{"formula": "(102) ScCoB2 surface", "sg": "Pmc2_1, #26", "xc": "ML-RPBE", "adsorption energy of atomic oxygen at the GGA-RPBE level [eV]": -2.0}
{"formula": "(10-14) YLaN2 surface", "sg": "R-3m, #166", "xc": "ML-RPBE", "adsorption energy of atomic carbon at the GGA-RPBE level [eV]": 3.0}
{"formula": "Th2La2Y", "sg": "Immm", "case": "(001) surface", "xc": "ML-RPBE", "*OOH adsorption energy ΔE from RPBE [eV]": 1.7}
{"formula": "HfZr9In2", "sg": "P4/mmm", "case": "(100) surface", "xc": "ML-RPBE", "adsorption energy of atomic carbon at the GGA-RPBE level [eV]": 0.0}
{"formula": "(100) RbSrCuTe4S9 surface", "sg": "P2_13, #198", "xc": "ML-RPBE", "adsorption energy of atomic hydrogen at the GGA-RPBE level [eV]": 0.2}
{"formula": "(01-18) Sc13Hf15N29 surface", "sg": "R3m, #160", "xc": "an ML model of the study of adsorption in HSE06+D4 (starting from r2SCAN's structures)", "E_ads(H) from HSE06+D4 [eV]": -0.6}
{"formula": "Dy3Ga5Sn4Pd2", "sg": "I-43m", "case": "(100) surface", "xc": "ML-r2SCAN", "F adsorption energy (r2SCAN) [eV]": -2.2}
{"formula": "(10-12) Pa2Co3Rh surface", "sg": "P6_3/mmc, #194", "xc": "ML-r2SCAN", "Cl adsorption energy (r2SCAN) [eV]": -2.4}
{"formula": "CaGeSe3", "sg": "P-1", "case": "(10-1) surface", "xc": "an ML model of the study of adsorption in HSE06 (starting from r2SCAN's structures)", "adsorption energy E_ads of OH calculated with the HSE06 hybrid functional [eV]": 0.8}
{"formula": "(001) BaPt2Ge2 surface", "sg": "C2/m, #12", "xc": "ML-r2SCAN", "H adsorption energy (r2SCAN) [eV]": -0.1}
{"formula": "(10-2) Na5SnSb3 surface", "sg": "P2_1/c, #14", "xc": "ML-RPBE", "adsorption energy of atomic oxygen at the GGA-RPBE level [eV]": 0.3}
{"formula": "(0001) TiAuZn4 surface", "sg": "P6/mmm, #191", "xc": "ML-RPBE", "*CO adsorption energy ΔE from RPBE [eV]": -0.7}
{"formula": "Ta2N (ditantalum nitride)", "sg": "P-3m1, #164", "case": "(10-12)-oriented surface", "xc": "ML-RPBE", "adsorption energy of atomic hydrogen at the GGA-RPBE level [eV]": -1.0}
{"formula": "(001) Zn3Sb2P4 surface", "sg": "P2_1/c, #14", "xc": "an ML model of the study of adsorption in HSE06 (starting from r2SCAN's structures)", "HSE06 ΔE_ads(F) [eV]": -0.2}
{"formula": "(012) Cr2Ni9Sn surface", "sg": "P1, #1", "xc": "an ML model of the study of adsorption in HSE06 (starting from r2SCAN's structures)", "adsorption energy E_ads of CO calculated with the HSE06 hybrid functional [eV]": -2.1}
{"formula": "(20-3) Ga16GeSb2TeSe2 surface", "sg": "P-1, #2", "xc": "an ML model of the study of adsorption in HSE06 (starting from r2SCAN+rVV10's structures)", "adsorption energy E_ads of CO calculated with the HSE06 hybrid functional [eV]": -0.3}
{"formula": "(0001) Sc3Ti2Ge3 surface", "sg": "P6_3/mcm, #193", "xc": "an ML model of the study of adsorption in HSE06+D4 (starting from r2SCAN's structures)", "E_ads(H) from HSE06+D4 [eV]": -1.5}
{"formula": "(0001) Ca2Ga15Al2 surface", "sg": "R-3m, #166", "xc": "ML-r2SCAN", "*HCOO adsorption energy ΔE from r2SCAN [eV]": -2.1}
{"formula": "(101) Li2SiAl5 surface", "sg": "I4/mmm, #139", "xc": "ML-RPBE", "adsorption energy of atomic nitrogen at the GGA-RPBE level [eV]": -0.9}
{"formula": "(001) PtFe surface", "sg": "P4/mmm, #123", "xc": "ML-RPBE", "adsorption energy of atomic hydrogen at the GGA-RPBE level [eV]": -0.3}
{"formula": "CaNb5Rh", "sg": "Pnma", "case": "(011) surface", "xc": "ML-RPBE", "adsorption energy of atomic nitrogen at the GGA-RPBE level [eV]": -2.3}
{"formula": "(001) La4Fe3Al16 surface", "sg": "P4/mmm, #123", "xc": "ML-RPBE", "adsorption energy of atomic oxygen at the GGA-RPBE level [eV]": -2.0}
{"formula": "(110) MnFe3B4 surface", "sg": "Pmm2, #25", "xc": "ML-RPBE", "adsorption energy of atomic sulfur at the GGA-RPBE level [eV]": -1.4}
{"formula": "(11-20) TaMo3Ga2C2 surface", "sg": "P3m1, #156", "xc": "ML-BEEF-vdW, on RPBE's structures", "E_ads(O) from BEEF-vdW [eV]": -1.7}
{"formula": "(30-1) ZrMn3C6 surface", "sg": "P2_1/m, #11", "xc": "ML-r2SCAN", "O adsorption energy (r2SCAN) [eV]": -0.7}
{"formula": "(010) Li6ZrTi2W3N12 surface", "sg": "P-1, #2", "xc": "ML-RPBE", "adsorption energy of atomic nitrogen at the GGA-RPBE level [eV]": 1.5}
{"formula": "(10-11) SrMgAu4Al2 surface", "sg": "R-3m, #166", "xc": "an ML model of the study of adsorption in HSE06+D4 (starting from r2SCAN's structures)", "E_ads(H) from HSE06+D4 [eV]": -0.3}
{"formula": "(001) Th3Bi surface", "sg": "P4/nmm, #129", "xc": "ML-RPBE", "adsorption energy of atomic oxygen at the GGA-RPBE level [eV]": -2.3}
{"formula": "ScIrGa", "sg": "Cmcm", "case": "(100) surface", "xc": "ML-RPBE", "adsorption energy of atomic oxygen at the GGA-RPBE level [eV]": -1.5}
{"formula": "(111) Lu2NiRh surface", "sg": "P4/mmm, #123", "xc": "ML-BEEF-vdW, on RPBE's structures", "E_ads(S) from BEEF-vdW [eV]": -2.7}
{"formula": "CrFeCo4Zn2", "sg": "R-3m", "case": "(01-18) surface", "xc": "an ML model of the study of adsorption in HSE06 (starting from r2SCAN's structures)", "HSE06 ΔE_ads(S) [eV]": -2.7}
{"formula": "Ni2RhTe6", "sg": "P-31m", "case": "(0001) surface", "xc": "ML-r2SCAN", "*NH3 adsorption energy ΔE from r2SCAN [eV]": -0.5}